Estimated by a model fitted to DFT

## ferroelectric orthorhombic HfO$_{2}$, native Hf interstitial neighboring interstitial Li
ML-estimated hybrid DFT (HSE06) results
association energy (energy cost of separating the pair) for neutral pair from neutral constituents: 0.99 eV